ML estimates (not first-principles results)

an ML model of a dielectric-dependent hybrid+SOC run on YInO3/Ba0.5Sr0.5Zr0.75Sn0.25O3 interface (substrate: La0.5Bi0.5ScO3(001)) (remark: this method failed a lab check) finished: conduction band discontinuity ΔE_c (positive if higher in Ba0.5Sr0.5Zr0.75Sn0.25O3) = 0.57 eV
ML-r2SCAN+rVV10 run on amorphous Zn82W11Ga7 oxide (remark: a learned potential made the glass) finished: mass density (ρ) = 5.89 g cm⁻³